Estimates for ideal, clean interfaces

{"formula": "film of HfGe2(010) on MgPd(111)", "xc": "ML-r²SCAN+rVV10", "work of separation [J/m²]": 2.77}
{"formula": "P6/mmm TiB2(10-12) on Pm-3m Cu3Au(100)", "xc": "ML-r²SCAN+rVV10", "work of separation [J/m²]": 3.7}